Estimates for ideal, clean interfaces

Calculations on the Ti-terminated pentatitanium trisilicide (0001)/cerium(111) interface with ML-estimated r2SCAN+rVV10 (remark: this method has passed no lab check, and failed one on pairs that react) yield a W_sep of 2.65 J/m2.
Calculations on Ba2ZnSb2(010) grown on hafnium oxide (010) [Pbca] with ML-estimated r2SCAN+rVV10 yield a W_sep of 1.11 J/m2.